Estimates for ideal, clean interfaces

Ti2AlC (0001)/BaWO4 (101) stack by ML-predicted r2SCAN+rVV10 (remark: this method failed a lab check: work of separation) => work of separation 1.47 J/m²
Yb (110)/tetragonal BaTiO3 (100) stack by ML-predicted r2SCAN+rVV10 (remark: this method failed a lab check: work of separation) => work of separation 2.35 J/m²
ZrGe2 (001)/hexagonal Si3N4 (10-10) stack by ML-predicted r2SCAN+rVV10 (remark: this method failed a lab check: work of separation) => work of separation 2.24 J/m²
VB2 (10-12)/SrS (100) stack by ML-predicted r2SCAN+rVV10 (remark: this method failed a lab check: work of separation) => work of separation 1.39 J/m²
I41md TaP(103) on C2/c MgGeO3(110) by ML-predicted r2SCAN+rVV10 (remark: this method failed a lab check: work of separation) => work of separation 0.62 J/m²
Nb3S4 (11-20)/Zr2InN (0001) stack by ML-predicted r2SCAN+rVV10 => work of separation 2.82 J/m²
PbTe (100)/SrMg2As2 (0001) stack by ML-predicted r2SCAN+rVV10 => work of separation 0.54 J/m²
Fm-3m HfC(100) on Fm-3m RbBr(100) by ML-predicted r2SCAN+rVV10 (remark: this method failed a lab check: work of separation) => work of separation 0.32 J/m²
YPd3 (110)/Nb (111) stack by ML-predicted r2SCAN+rVV10 => work of separation 4.22 J/m²
Fddd Ag2SO4(011) on Pbam Ca2SnO4(010) by ML-predicted r2SCAN+rVV10 => work of separation 1.61 J/m²
HfIr3 (100)/SrSn (111) stack by ML-predicted r2SCAN+rVV10 => work of separation 3.39 J/m²
HoTe (100)/PdSb2 (100) stack by ML-predicted r2SCAN+rVV10 => work of separation 1.13 J/m²
I4/mmm Sm2O2Te(101) on R-3m Th3N4(0001) by ML-predicted r2SCAN+rVV10 => work of separation 1.16 J/m²
CoAl (110) in contact with Sb2O3 (100) by ML-predicted r2SCAN+rVV10 (remark: this method failed a lab check: a work of adhesion's change between two substrates) => work of separation 0.69 J/m²
Pm-3m AuZn(100) on F-43m BP(100) by ML-predicted r2SCAN+rVV10 (remark: this method failed a lab check: work of separation) => work of separation 2.2 J/m²
Nb2Se (001)/Ti2Se (100) stack by ML-predicted r2SCAN+rVV10 => work of separation 2.15 J/m²